Machine-learning estimates, not calculations

TlInSe<sub>2</sub> (100) (I4/mcm) covered by Al (110) (Fm-3m); surrogate r2SCAN+rVV10 (remark: this method failed a lab check: work of separation); work of separation per unit area 0.5 J/m^2
I4/mcm CuAl2(101) on Ibam Ti6Ge5(011); surrogate r2SCAN+rVV10; work of separation per unit area 2.97 J/m^2
CuSe<sub>2</sub> (010) (Pnnm) covered by MoO<sub>2</sub> (100) (P4<sub>2</sub>/mnm); surrogate r2SCAN+rVV10; work of separation per unit area 0.77 J/m^2
Cmce KO(111) on R3m MoS2(0001); surrogate r2SCAN+rVV10; work of separation per unit area 0.34 J/m^2
Pt (111) (Fm-3m) covered by Mo<sub>5</sub>Ge<sub>3</sub> (101) (I4/mcm); surrogate r2SCAN+rVV10; work of separation per unit area 4.3 J/m^2
InGaSb<sub>2</sub> (001) (P-4m2) [zincblende (100)] covered by LaZn (110) (Pm-3m); surrogate r2SCAN+rVV10 (remark: this method failed a lab check: work of separation); work of separation per unit area 1.69 J/m^2
BaAgP (11-20) (P6<sub>3</sub>/mmc) covered by NbP (101) (I4<sub>1</sub>md); surrogate r2SCAN+rVV10 (remark: this method failed a lab check: work of separation); work of separation per unit area 1.74 J/m^2
Im-3m Mo(100) on I-42d SiO2(110); surrogate r2SCAN+rVV10 (remark: this method failed a lab check: work of separation); work of separation per unit area 2.35 J/m^2